Rough figures, taken from calculations and perturbed at random

With approximate HSE06, we obtain for C on N's site next to Mg on B's site in h-BN [P63/mmc] a fixed-charge binding energy for C_N(0) + Mg_B(0) → C_N–Mg_B(0) of 1.3 eV.
Calculations on In on Ga's site next to Mg on Ga's site in wurtzite GaN with approximate HSE06 yield a binding energy (attraction positive) for In_Ga(0) + Mg_Ga(-1) → In_Ga–Mg_Ga(-1) of 0.24 eV.
Calculations on F substituting for O next to Sr replacing a Zr atom in monoclinic ZrO2 with approximate HSE06 yield a complex binding energy, F_O(+1) + Sr_Zr(-2) → F_O–Sr_Zr(-1) of 0.94 eV.
Calculations on a single Sn atom replacing In and the O monovacancy side by side in InGaZnO4 [P2/m] (an ordered alloy) with approximate HSE06 yield a binding energy of the complex formed via Sn_In(+1) + v_O(+2) → Sn_In–v_O(+3) of -1.39 eV.
Calculations on Se on Si's site next to Se on Si's site in silicon with approximate HSE06 yield a neutral complex dissociation energy of 1.68 eV.
Calculations on Lu on Hf's site next to Y on Hf's site in monoclinic HfO2 with approximate HSE06 yield a defect-pair binding energy for Lu_Hf(0) + Y_Hf(0) → Lu_Hf–Y_Hf(0) of 1.27 eV.
With approximate HSE06, we obtain for the F_O-V_Al pair in alpha-Al2O3 [R-3c] (remark: v_Al can rearrange into a lower defect) a binding energy for F_O(+1) + v_Al(-1) → F_O–v_Al(0) of 1.47 eV.
Calculations on a single Mg atom replacing Al directly beside Zn at a site normally held by Al in w-AlN with approximate HSE06 yield a binding energy evaluated at the conduction band's bottom of -0.41 eV.
Calculations on F on C's site next to Sc on Si's site in 4H-SiC with approximate HSE06 yield a binding energy (attraction positive) for F_C(+1) + Sc_Si(-1) → F_C–Sc_Si(0) of 2.03 eV.
With approximate HSE06, we obtain for interstitial H adjacent to F at an interstitial site in SiGe, ordered as zinc blende (the real alloy is random) (remark: F_i can rearrange into a lower defect) a neutral-state association energy of 1.8 eV.
Calculations on Sr on La's site next to Sr on La's site in hexagonal La2O3 with approximate HSE06 (remark: the host may rearrange around Sr_La–Sr_La(0)) yield a binding energy (positive if they attract) (Sr_La(0) + Sr_La(0) → Sr_La–Sr_La(0)) of 1.1 eV.
With approximate HSE06, we obtain for As on the Si sublattice directly beside S on the O sublattice in quartz (SiO2) [P3221] a binding energy at E_F = mid-gap of 1.11 eV.
Calculations on a complex of a B atom occupying a Ga site and a Ga vacancy in zinc-blende GaAs [F-43m] with approximate HSE06 (remark: B_Ga–v_Ga can rearrange into a lower defect; v_Ga can rearrange into a lower defect) yield an energy gain upon B_Ga(0) + v_Ga(0) → B_Ga–v_Ga(0) of -0.44 eV.
With approximate HSE06, we obtain for a complex of Bi substituting for Ge and S substituting for Ge at nearest-neighbour separation in germanium a binding energy with the Fermi level at the valence band's top of 0.5 eV.
With approximate HSE06, we obtain for an extra H atom between lattice sites immediately neighbouring a vacancy left by a missing As atom in cubic BAs [F-43m] (remark: v_As–H_i(-1) can rearrange into a lower defect; v_As–H_i can rearrange into a lower defect; v_As(0) can rearrange into a lower defect) a binding energy associated with v_As(0) + H_i(-1) → v_As–H_i(-1) of 4.07 eV.
With approximate HSE06, we obtain for a complex of a Sr_La substitution and an oxygen vacancy in rhombohedral LaAlO3 a neutral complex dissociation energy of 3.98 eV.